Surrogate-model predictions (not calculations).

Task: estimate the ML-evGW0 result for W$_7$Se$_6$S$_8$ (space group No. 190).
Answer: estimated band-gap energy 1.41 eV

Q: What does ML-DD-r2SCANH with spin-orbit coupling give for Sr$_2$Ca$_2$BAs$_2$SI$_3$ (space group No. 160)?
A: The estimated band-gap energy is 2.76 eV.

Task: estimate the ML-HSE06 result for SrCo2O4 (space group Cm).
Answer: estimated band-gap energy 2.95 eV

Q: What does ML-HSE06 give for LiAcTiO$_4$ (space group No. 129)?
A: The estimated band-gap energy is 4.09 eV.

Q: What does ML-HSE06 give for KNaBe$_2$F$_6$ (space group No. 15)?
A: The estimated band-gap energy is 9.73 eV.

Q: What does ML-HSE06 give for BaBi$_2$Lu$_2$S$_7$ (space group No. 36)?
A: The estimated band-gap energy is 1.96 eV.

Q: What does ML-HSE06 give for In$_4$Zn (space group No. 87)?
A: The estimated band-gap energy is 0.00 eV.

Q: What does ML-HSE06 give for Mg$_8$Si$_7$PoF$_{48}$ (space group No. 4)?
A: The estimated band-gap energy is 7.26 eV.

Q: What does ML-GW (G₀W₀@HSE06) give for Rb$_2$MgTiSi$_2$ (space group No. 115)?
A: The estimated band-gap energy is 0.80 eV.

Q: What does ML-GW (G₀W₀@r2SCAN) give for BaVF$_6$ (space group No. 2)?
A: The estimated band-gap energy is 3.42 eV.

Q: What does ML-HSE06 give for LaScTe$_2$ (space group No. 166)?
A: The estimated band-gap energy is 0.00 eV.

Q: What does ML-HSE06 give for strontium carbide (space group No. 15)?
A: The estimated band-gap energy is 3.58 eV.

Task: estimate the ML-GW (G₀W₀@r2SCAN) result for Ba4Ge4O11 (space group Pmc21).
Answer: estimated band-gap energy 4.84 eV

Q: What does ML-G0W0 with spin-orbit coupling give for In$_2$Te$_2$S (space group No. 160)?
A: The estimated band-gap energy is 1.40 eV.

Task: estimate the ML-HSE06 result for Sr$_2$ScGaS$_5$ (space group No. 43).
Answer: estimated band-gap energy 3.00 eV

Q: What does ML-HSE06 give for SmHfTaO$_6$ (space group No. 60) (remark: 4f levels left out)?
A: The estimated band-gap energy is 5.97 eV.